crystal & space group & system & theory & remark & result \\
\hline
Pt4Ge & P4/mbm & - & ML-r2SCAN & - & estimated band gap 0.00 eV \\
SrFeSn3(110) surface & I4mm & - & ML-r2SCAN & - & surface energy 0.68 J/m² \\
Y2Ge2O7 & C2/m & - & ML-r2SCAN & - & mean lattice thermal conductivity with one isotope of each element at 300 K by the Boltzmann equation in r2SCAN 6.1 W/(m K) \\
BaAuF4 & I4/mcm & - & ML-HSE06 & - & electronic permittivity 2.52 \\
Ra2SiO4 & P21/c & C_{O} defect & ML-r2SCAN with HSE06 band edges & further charges may be stable & transition level above valence band (0/-1) 3.42 eV \\
MgNiO2 & P4/mmm & - & ML-r2SCAN+U & - & hole mass 1.48 m_e \\
amorphous Sr49Mo41In10 oxynitride with 35% N & - & - & ML-r2SCAN+rVV10 & a learned potential made the glass & density 5.05 g/cm³ \\
CaScSb & P4/nmm & - & ML-r2SCAN+rVV10 & - & shear modulus 35.2 GPa \\